ML estimates (not first-principles results).

Q: What does ML-r2SCAN give for UCaSi (I4/mmm)?
A: The unscreened plasma frequency is 1.8 eV.